{"compound": "AgAlO2(11-20)/ZnSiO3(100) interface", "method": "ML-r2SCAN+rVV10 with HSE06 band edges", "band offset VBM(film) − VBM(substrate) [eV]": 1.66}